Formula	Symmetry	Theory	Result
intermetallic Sc<sub>3</sub>Ir<sub>2</sub>Au	P4/mmm	ML-r2SCAN	transverse sound speed 2.4 km/s
VGaCo<sub>8</sub>Ni<sub>8</sub>Mo<sub>6</sub>	P-6m2	ML-r2SCAN	cohesive energy 4.9 eV/atom
Sn<sub>2</sub>H<sub>6</sub>MnO<sub>6</sub>P<sub>2</sub>	P-1	ML-r²SCAN+rVV10 shifted to the HSE06 gap	direct absorption at 589 nm 0 per μm
Sc<sub>2</sub>Zn<sub>2</sub>FeCoF<sub>16</sub>	C2/m	ML-r2SCAN	vibrational free energy (200 K) 38 meV/atom
strontium niobium molybdenum oxide Sr<sub>2</sub>NbMoO<sub>6</sub>	P6<sub>3</sub>/mmc	ML-HSE06	magnetisation 0.00 T
intermetallic La<sub>9</sub>CoPd<sub>2</sub>Au<sub>6</sub>	P-31m	ML-r2SCAN	largest atomic moment 1.3 μB
CaZn<sub>2</sub>SeO<sub>6</sub>	R3	ML-r2SCAN	elastic constant (C11) 256 GPa
CrFeF2	P63/mmc	ML-r2SCAN	unscreened plasma energy of free electrons 2.8 eV